Within ML-r2SCAN with hybrid band edges, amorphous Ga2Zn2O5 on GaN (remark: a learned potential made the glass; this method failed a lab check) is found to have an electron barrier of -0.02 eV. Within ML-RPBE, the (100) surface of Ba2Ga2Ge2As (space group C2/m) is found to have an adsorption energy of H by RPBE of -0.05 eV.